Estimates from a network trained on simulations for materials that may not exist.

ScTi7Co16Ge8 (C2/m) by ML-DFT-r2SCAN -> predicted E_g 0.00 eV
amorphous Ta80Cu10Zr8Y2 oxynitride with 46% N by ML-r²SCAN+rVV10 (remark: a learned potential made the glass) -> E 135 GPa